A fitted model's guesses for materials that may not exist (not calculations)

crystal  space group  case  method  remark  result
VCrMnO₆  #2  -  ML-r2SCAN  without LO-TO splitting  maximum zone-center phonon frequency (no LO-TO splitting) 845 1/cm
hexagonal ZnS(0001)A [4H polytype] with an orthorhombic AlGaN₂(010) [wurtzite (10-10)] overlayer  -  -  ML-r2SCAN+rVV10  this method failed a lab check  work per unit area to separate the interface into two free surfaces 1.49 J/m²
ZnIn2O4  Fd-3m  Al on Zn's site, in the growth that favours it most  ML-r2SCAN with HSE06 band edges  further charges may be stable  E_form (E_F at midgap) -0.95 eV
Ba7Y2Se15O37  C2/c  -  ML-r2SCAN  -  rigidity modulus 20.6 GPa
GeVO₄  #65  -  ML-PBEsol+U  without LO-TO splitting  maximum zone-center phonon frequency (no LO-TO splitting) 808 1/cm
ZnSe(001)–V₃Pt interface  -  -  ML-r2SCAN  -  specific interfacial energy 1.21 J/m²
MgAc₂CaH₁₀  #19  -  ML-r2SCAN  -  CBM effective mass 1.04 mₑ
FeAs3O8  Cm  -  ML-r2SCAN+U and HSE06  -  low-frequency dielectric constant 10.6
Cr₃Mg₃Ca₂Ra₄N₁₂  #31  -  an ML model of an optimally tuned hybrid with spin-orbit coupling  -  predicted electronic band gap 2.59 eV
hexagonal InN(0001)A/orthorhombic HfGeTe₄(010) junction  -  -  ML-r2SCAN+rVV10 with HSE06 band edges  -  valence band discontinuity ΔE_v (positive if higher in InN) -1.40 eV
Ga₄Pt₃Ni(011) slab  #6  -  ML-r2SCAN  -  ΔE_H* (r2SCAN) -0.39 eV
TiSrRaS₄  #11  -  ML-r2SCAN+rVV10  -  CBM effective mass 1.61 mₑ
MgLu₂SiC  #63  -  ML-r2SCAN  -  bulk modulus K 92 GPa
Ga₂Mg₄CaSi₄Ge₈O₃₂  #1  -  ML-r2SCAN  -  low-frequency dielectric constant 8.7
amorphous SiO2/HfO2 with an oxide layer of 50% In and 50% Yb  -  -  ML-r2SCAN  a learned potential made the glass; this method failed a lab check; the HfO2 is largely crystalline  threshold voltage shift -0.173 V
Re₃Rb₂S₆  #15  -  ML-r2SCAN  -  effective mass of holes 1.67 mₑ
Ama2 Sr2SnS4(100) on F-43m BN(110)  -  -  ML-r2SCAN+rVV10 with HSE06 band edges  -  valence band discontinuity ΔE_v (positive if higher in Sr₂SnS₄) 1.35 eV
1L ZrSe₃/Ir(111) interface  -  -  ML-r2SCAN+rVV10  -  unrelaxed work of separation W_sep 1.94 J/m²
Ca3Zn5Pt4O16  Cm  -  ML-r2SCAN  -  bulk modulus K 136 GPa
NbAlO4  I41/amd  -  ML-r2SCAN, quasi-harmonic to first order  -  direction-averaged linear expansion coefficient α_L(300 K) computed with the r2SCAN functional 3.8 ppm/°C
AlPtSi(310) slab  #64  -  ML-r2SCAN  -  surface energy 1.37 J/m²
Mo₄V₃Ti  #123  -  ML-r2SCAN+rVV10  -  rigidity modulus 43.4 GPa
C7H6F4N2S2  Cc  -  ML-r2SCAN+rVV10  -  effective mass of holes 9.4 mₑ
HfNi2Si2 on ZnSe(110)  -  -  ML-r2SCAN with HSE06 band edges  this method failed a lab check  Schottky barrier Φ_n 0.92 eV
Pd₇Se₄  #215  vacancy-mediated Se self-diffusion, path: the easiest  ML-r2SCAN+rVV10 on a learned potential's paths  -  migration energy ΔE_m 1.01 eV
MoO₃(112) slab  #130  -  ML-r2SCAN+U  -  IP 8.53 eV
SiO₂(100) (I4̄2d)/hexagonal InN(112̄0) junction  -  -  ML-r2SCAN+rVV10 with HSE06 band edges  -  valence band discontinuity ΔE_v (positive if higher in SiO₂) -2.76 eV
Ti(H) alloy at 600 K  -  -  ML-r2SCAN  -  grain boundary segregation free energy 0.01 eV
V₂SrO₅  #59  -  ML-r2SCAN+U and HSE06  -  high-frequency dielectric constant 3.74
amorphous La63Zr23Ca14 oxide  -  -  ML-r2SCAN+rVV10  a learned potential made the glass  dens. 5.70 g/cm3
C₂H₄NaN₈S₂  #2  -  ML-HSE06  -  predicted electronic band gap 3.58 eV
MgRh on GaN(000-1)  -  -  ML-r2SCAN with HSE06 band edges  this method failed a lab check  Schottky barrier Φ_n 1.47 eV